A fitted model's guesses for possibly hypothetical materials.

Bi on AlN(0001)
functional: ML-r²SCAN with HSE06 band edges
remark: this method failed a lab check
n-type Schottky barrier height: 2.0 eV

Ti2Ga on AlGaAs2(001)
functional: ML-r²SCAN with HSE06 band edges
remark: this method failed a lab check
n-type Schottky barrier height: 0.8 eV

GaNbO3 (Cm)
functional: ML-r2SCAN meta-GGA
bulk modulus B<sub>0</sub>: 81 GPa

Ba<sub>3</sub>Ga<sub>6</sub>Si<sub>2</sub>O<sub>16</sub>(100) slab (P1, #1)
functional: ML-r2SCAN meta-GGA
specific surface energy: 1.0 J m⁻²